{"formula": "TiN(001) on SnO2(100) (rutile structure)", "xc": "ML-r2SCAN+rVV10 with HSE06 band edges", "n-SBH [eV]": -0.66}
{"formula": "MgSiN2(100) (β-NaFeO2 type) covered by Pb(001)", "xc": "ML-r2SCAN+rVV10 with HSE06 band edges", "n-SBH [eV]": 3.28}
{"formula": "KCl(001) (rock salt type) covered by Ni(001)", "xc": "ML-r2SCAN+rVV10 with HSE06 band edges", "n-SBH [eV]": 2.34}
{"formula": "LaAlO3(10−14) (rhombohedral perovskite type) covered by Ga(010)", "xc": "ML-r2SCAN+rVV10 with HSE06 band edges", "n-SBH [eV]": 1.44}
{"formula": "Si2N2O(110) (sinoite type) covered by K(110)", "xc": "ML-r2SCAN+rVV10 with HSE06 band edges", "n-SBH [eV]": 3.06}
{"formula": "Tl(0001) on YF3(111) (β-YF3 structure)", "xc": "ML-r2SCAN+rVV10 with HSE06 band edges", "n-SBH [eV]": 3.65}
{"formula": "KMgF3(110) (cubic perovskite type) covered by Ag(001)", "xc": "ML-r2SCAN+rVV10 with HSE06 band edges", "n-SBH [eV]": 3.33}
{"formula": "LiCl(110) (rock salt type) covered by Ti(0001)", "xc": "ML-r2SCAN+rVV10 with HSE06 band edges", "n-SBH [eV]": 2.38}
{"formula": "Si3N4(10−10) (α-silicon nitride structure) covered by Co(0001)", "xc": "ML-r2SCAN+rVV10 with HSE06 band edges", "n-SBH [eV]": 3.98}
{"formula": "Rh(111) on NaTaO3(001) (orthorhombic perovskite structure)", "xc": "ML-r2SCAN+rVV10 with HSE06 band edges", "n-SBH [eV]": 0.68}
{"formula": "LiNbO3(11−20) (lithium niobate type) covered by Pb(111)", "xc": "ML-r2SCAN+rVV10 with HSE06 band edges", "n-SBH [eV]": 0.63}
{"formula": "KBr(110) (rock salt type) covered by Pt(111)", "xc": "ML-r2SCAN+rVV10 with HSE06 band edges", "n-SBH [eV]": 2.92}
{"formula": "Li3PO4(010) (lithiophosphate type) covered by Pt(111)", "xc": "ML-r2SCAN+rVV10 with HSE06 band edges", "n-SBH [eV]": 5.10}
{"formula": "Sr-terminated SrZrO3(010) (orthorhombic perovskite type) covered by Cu(111)", "xc": "ML-r2SCAN+rVV10 with HSE06 band edges", "n-SBH [eV]": 2.11}
{"formula": "Zr(0001) on Ga2O3(0001) (corundum structure)", "xc": "ML-r2SCAN+rVV10 with HSE06 band edges", "n-SBH [eV]": 0.46}
{"formula": "Hf-terminated SrHfO3(010) (orthorhombic perovskite type) covered by Mo(110)", "xc": "ML-r2SCAN+rVV10 with HSE06 band edges", "n-SBH [eV]": 1.94}
{"formula": "Pt(001) on LaAlO3(11−20) (rhombohedral perovskite structure)", "xc": "ML-r2SCAN+rVV10 with HSE06 band edges", "n-SBH [eV]": 2.33}
{"formula": "Hf-terminated SrHfO3(010) (orthorhombic perovskite type) covered by Na(110)", "xc": "ML-r2SCAN+rVV10 with HSE06 band edges", "n-SBH [eV]": 0.89}
{"formula": "Bi2O3(010) (bismite type) covered by In(101)", "xc": "ML-r2SCAN+rVV10 with HSE06 band edges", "n-SBH [eV]": 0.99}
{"formula": "Li2O(111) (antifluorite type) covered by Na(110)", "xc": "ML-r2SCAN+rVV10 with HSE06 band edges", "n-SBH [eV]": 3.81}
{"formula": "Zr-terminated CaZrO3(010) (orthorhombic perovskite type) covered by Sn(100)", "xc": "ML-r2SCAN+rVV10 with HSE06 band edges", "n-SBH [eV]": 2.00}
{"formula": "YOF(0001) (rhombohedral oxyfluoride type) covered by Sn(100)", "xc": "ML-r2SCAN+rVV10 with HSE06 band edges", "n-SBH [eV]": 3.10}
{"formula": "Li2SiO3(100) (lithium metasilicate type) covered by Ru(0001)", "xc": "ML-r2SCAN+rVV10 with HSE06 band edges", "n-SBH [eV]": 3.27}
{"formula": "ZrSiO4(100) (zircon type) covered by NiAl(110)", "xc": "ML-r2SCAN+rVV10 with HSE06 band edges", "n-SBH [eV]": 1.85}